Properties predicted by machine learning for possibly hypothetical materials (not simulated directly).

Ta dissolved in W at 700 K / ML-r2SCAN / intergranular segregation free energy -0.2 eV
Li dissolved in W at 650 K / ML-r2SCAN / intergranular segregation free energy -0.8 eV
F in Ag at 900 K / ML-r2SCAN / intergranular segregation free energy -0.6 eV
Bi dissolved in Co at 750 K / ML-r2SCAN / intergranular segregation free energy -1.1 eV